Machine-learning estimates, not calculations

1. R-3m NaInSe2(01-12) on Ibam Ba2ZnBi2(011): surrogate r2SCAN+rVV10 ideal work of separation 0.8 J/m²
2. C15 PrMg2(100)/cubic La(110) stack: surrogate r2SCAN+rVV10 ideal work of separation 1.7 J/m²
3. rhombohedral NaYS2(0001)/CsCl-type TlCl(110) stack: surrogate r2SCAN+rVV10 ideal work of separation 0.6 J/m²
4. Be(0001) deposited on TaC(110) (rock salt type): surrogate r2SCAN+rVV10 (remark: this method has passed no lab check, and failed one on pairs that react) ideal work of separation 4 J/m²
5. P42/mnm V8N(110) on F-43m CuBr(110): surrogate r2SCAN+rVV10 (remark: this method failed a lab check: work of separation) ideal work of separation 2.2 J/m²
6. fcc Rh(100)/monoclinic MoO2(100) stack: surrogate r2SCAN+rVV10 ideal work of separation 2.2 J/m²
7. cubic Nb3Ge(100)/tetragonal PaAs2(001) stack: surrogate r2SCAN+rVV10 ideal work of separation 2.5 J/m²
8. CuPd(110) deposited on RuB2(110) (ruthenium diboride type): surrogate r2SCAN+rVV10 (remark: this method has passed no lab check, and failed one on pairs that react) ideal work of separation 3.7 J/m²
9. tetragonal TiAlN2(001) [rock salt (100)]/cubic PtSn2(111) stack: surrogate r2SCAN+rVV10 ideal work of separation 1.4 J/m²
10. B2 TiRe(100)/cubic SrF2(110) stack: surrogate r2SCAN+rVV10 (remark: this method failed a lab check: work of separation) ideal work of separation 0.7 J/m²
11. cubic YB6(110)/MoSi2-type TaNi2(001) stack: surrogate r2SCAN+rVV10 ideal work of separation 4 J/m²
12. I4/mmm TaNi2(110) on R-3c InF3(10-11): surrogate r2SCAN+rVV10 (remark: this method failed a lab check: work of separation) ideal work of separation 2.3 J/m²
13. Hf(0001) deposited on Zr-terminated Zr2SnC(0001) (211 MAX type): surrogate r2SCAN+rVV10 (remark: this method has passed no lab check, and failed one on pairs that react) ideal work of separation 3.6 J/m²
14. orthorhombic SrSn(001)/rhombohedral CaCO3(10-11) stack: surrogate r2SCAN+rVV10 (remark: this method failed a lab check: work of separation) ideal work of separation 0.8 J/m²
15. fcc Pb(100)/trigonal Ag2F(01-11) stack: surrogate r2SCAN+rVV10 ideal work of separation 1.1 J/m²
16. Cu(111) on CoSi(001) (FeSi structure): surrogate r2SCAN+rVV10 (remark: this method has passed no lab check, and failed one on pairs that react) ideal work of separation 3.3 J/m²
17. Ibam V6Si5(011) on Im-3m V(110): surrogate r2SCAN+rVV10 ideal work of separation 4.4 J/m²
18. Fm-3m Co2MnAl(100) on Pm-3m ScPd3(111): surrogate r2SCAN+rVV10 ideal work of separation 3.8 J/m²
19. rhombohedral AgScO2(0001)/tetragonal AlInP2(100) [zincblende (110)] stack: surrogate r2SCAN+rVV10 ideal work of separation 1.7 J/m²
20. R-3m NaYS2(10-11) on P-3m1 TiS2(0001): surrogate r2SCAN+rVV10 ideal work of separation 0.3 J/m²
21. cubic AlSb(111)B/rhombohedral MnTiO3(0001) stack: surrogate r2SCAN+rVV10 ideal work of separation 1.4 J/m²
22. cubic RbF(100)/orthorhombic KO(110) stack: surrogate r2SCAN+rVV10 ideal work of separation 0.3 J/m²
23. Li(110) on TaN(110) (rock salt structure): surrogate r2SCAN+rVV10 (remark: this method has passed no lab check, and failed one on pairs that react) ideal work of separation 2.5 J/m²
24. tetragonal Y2BiO2(103)/monoclinic SrAl4O7(100) stack: surrogate r2SCAN+rVV10 (remark: this method failed a lab check: work of separation) ideal work of separation 1 J/m²